Estimates, from a fitted model

# ML-estimated band gap [eV]; ML-estimated bulk modulus [GPa]; ML-estimated formation energy [eV/at.]; ML-estimated θ_D [kelvin]
Al4Hg3S9, 2.9 45 -0.92 232
Ga0.2In0.8P [F-43m], 1.6 71 -0.38 322
SrZr0.86Fe0.14O3, 3.1 150 -3.47 525
Ca0.25Ba0.75Se, 3.3 42 -2.30 218
ZnHg0.9Cd0.1S4C4N4, 3.3 12 0.15 177
Re3S4F, 1.7 43 -0.81 220
VH6NO4, 3.7 24 -1.15 379
SrI1.75Br0.25, 5.3 22 -2.03 143
Cu1.8Ni0.2O [Pn-3m], 2.4 120 -0.65 197
K3Sb0.1Nb1.9AsSe11, 1.5 20 -0.77 173
AuInI3, 2.0 15 -0.44 105
Sr0.8Ba0.2SiO3, 6.7 90 -3.39 467
Al2Cd2O5, 3.7 160 -2.46 442
BaSi66, 0.9 90 -0.04 585
SnAgRb2Se4, 1.7 18 -0.82 150
Sn3CoLi2Se8 [Fd-3m], 0.8 43 -0.63 215